Machine-learning estimates, not calculations

Calculations on Mg on Zn's site next to interstitial Cu in zinc-blende ZnSe [F-43m] with ML-predicted HSE06 yield an E_bind (positive means attraction) for neutral pair from neutral constituents of 0.14 eV.
With ML-r²SCAN, we obtain for migration of the I interstitial in diamond-cubic carbon (q = +1) a migration barrier of 6.11 eV.
Calculations on a C-on-N substitution next to a Cd-on-Al substitution in 2H-aluminum nitride with estimated HSE06 yield an E_bind (positive means attraction) for neutral pair from neutral constituents of 1.16 eV.
Calculations on a Si-on-Ga substitution next to O in an interstitial position in wurtzite gallium nitride with ML-HSE06 yield an E_bind (positive means attraction) for Fermi level in the middle of the gap of 0.29 eV.
Calculations on a Mg-on-Si substitution next to a Zn-on-Si substitution in β-silicon nitride with estimated HSE06 yield an E_bind (positive means attraction) for (Mg_Si–Zn_Si)[0] from Mg_Si[0] + Zn_Si[0] of 1.01 eV.
With ML-estimated HSE06, we obtain for an Ag-on-Ga substitution next to a Nb-on-Ga substitution in monoclinic gallium(III) oxide an E_bind (positive means attraction) for (Ag_Ga–Nb_Ga)[-1] from Ag_Ga[-2] + Nb_Ga[+1] of 1.02 eV.
With ML-estimated HSE06, we obtain for an As-on-Zr substitution next to a Mn-on-Zr substitution in monoclinic zirconium dioxide [P21/c] an E_bind (positive means attraction) for (As_Zr–Mn_Zr)[+3] from As_Zr[+1] + Mn_Zr[+2] of 0.13 eV.
With estimated HSE06, we obtain for Ga on Ge's site next to Zn on Ge's site in diamond-cubic Ge [Fd-3m] an E_bind (positive means attraction) for (Ga_Ge–Zn_Ge)[-3] from Ga_Ge[-1] + Zn_Ge[-2] of -0.88 eV.
With ML-HSE06, we obtain for As on Zn's site next to Zr on Zn's site in wurtzite ZnO [P63mc] an E_bind (positive means attraction) for neutral pair from neutral constituents of -0.15 eV.
With ML-predicted HSE06, we obtain for a Ga-on-Ti substitution next to Be in an interstitial position in antiferrodistortive STO an E_bind (positive means attraction) for Fermi level at the host's own trapped hole's level of 0.15 eV.
Calculations on F on O's site next to Mg on Be's site in wurtzite BeO [P63mc] with surrogate HSE06 yield an E_bind (positive means attraction) for neutral pair from neutral constituents of 0.93 eV.
With estimated HSE06, we obtain for a Cd-on-Zr substitution next to a W-on-Hf substitution in HZO [Pc] (an ordered alloy) an E_bind (positive means attraction) for Fermi level in the middle of the gap of 1.01 eV.
With ML-predicted HSE06, we obtain for As migration by the interstitial mechanism in ZnS [F-43m] (zinc-blende, charge +3) a migration barrier of 1.22 eV.
With ML-estimated HSE06, we obtain for Al on In's site next to Hf on In's site in zinc-blende InP [F-43m] an E_bind (positive means attraction) for (Al_In–Hf_In)[+1] from Al_In[0] + Hf_In[+1] of -0.03 eV.
With ML-HSE06, we obtain for an In-on-C substitution next to a vacancy on the C sublattice in 4H-silicon carbide [P63mc] an E_bind (positive means attraction) for (In_C–V_C)[-1] from In_C[-1] + V_C[0] of 2.29 eV.
Calculations on a Re-on-Mo substitution next to a Ta-on-Mo substitution in 2H-molybdenum disulphide [P63/mmc] with ML-estimated HSE06 (remark: shallow levels aren't counted) yield an acceptor level (0/-1) above E_v of 1.42 eV.
With ML-predicted HSE06, we obtain for an As-on-O substitution next to a Sr-on-Hf substitution in hafnia [Pca21] an E_bind (positive means attraction) for (As_O–Sr_Hf)[-1] from As_O[+1] + Sr_Hf[-2] of 0.89 eV.
Calculations on a Cu-on-Ga substitution next to a Zr-on-Ga substitution in zinc-blende gallium arsenide [F-43m] with ML-estimated HSE06 yield an E_bind (positive means attraction) for neutral pair from neutral constituents of 1.54 eV.
With estimated HSE06, we obtain for a La-on-In substitution next to a Mg-on-Ga substitution in IGZO [P2/m] (an ordered alloy) (remark: shallow levels aren't counted) a donor level (+1/0) above E_v of 0.17 eV.
Calculations on a C-on-Si substitution next to a Na-on-Si substitution in low quartz (silica) with ML-estimated HSE06 yield an E_bind (positive means attraction) for Fermi level at the conduction band minimum of 0.79 eV.
Calculations on a Zn-on-Ti substitution next to an O interstitial in rutile titanium dioxide [P42/mnm] with surrogate HSE06 yield an E_bind (positive means attraction) for (Zn_Ti–O_i)[-4] from Zn_Ti[-2] + O_i[-2] of -0.03 eV.
With ML-predicted HSE06, we obtain for a C-on-O substitution next to a Sr-on-Al substitution in θ-aluminum oxide an E_bind (positive means attraction) for Fermi level in the middle of the gap of 0.44 eV.
Calculations on a Ge interstitial next to O in an interstitial position in zinc-blende SiGe (an ordered alloy) with ML-estimated HSE06 yield an E_bind (positive means attraction) for (Ge_i–O_i)[0] from Ge_i[0] + O_i[0] of 0.67 eV.
Calculations on Ru migration by the interstitial mechanism in Y3Al5O12 [Ia-3d] (garnet, charge +4) with ML-predicted HSE06 yield a migration barrier of 1.49 eV.
With ML-predicted HSE06, we obtain for Fe on B's site next to Zr on B's site in h-BN [P63/mmc] (remark: shallow levels aren't counted) a double acceptor level (-1/-2) above E_v of 5.15 eV.
With surrogate HSE06, we obtain for C on Zr's site next to Mo on Zr's site in ZrSiO4 [I41/amd] (remark: shallow levels aren't counted) a donor level (+1/0) above E_v of 3.6 eV.
With ML-r²SCAN, we obtain for migration of the Se interstitial in zinc-blende gallium phosphide (q = -2) a migration barrier of 1.1 eV.
With ML-HSE06, we obtain for a Cd-on-Hf substitution next to a Mn-on-Hf substitution in hafnon (hafnium silicate) an E_bind (positive means attraction) for (Cd_Hf–Mn_Hf)[-1] from Cd_Hf[-1] + Mn_Hf[0] of 0.81 eV.
With surrogate r²SCAN, we obtain for migration of the Pd interstitial in fluorite-type calcium fluoride (q = 0) a migration barrier of 0.8 eV.
With surrogate r²SCAN, we obtain for migration of the W interstitial in tetragonal tin monoxide (q = +6) a migration barrier of 1.5 eV.
With ML-estimated HSE06, we obtain for a Ca-on-Si substitution next to a Li-on-Si substitution in sinoite (disilicon dinitride oxide) (remark: shallow levels aren't counted) a double acceptor level (-1/-2) above E_v of 2.78 eV.
Calculations on a Nb-on-W substitution next to a Sn-on-W substitution in 2H-tungsten disulfide [P63/mmc] with estimated HSE06 (remark: shallow levels aren't counted) yield a triple acceptor level (-2/-3) above E_v of 1.07 eV.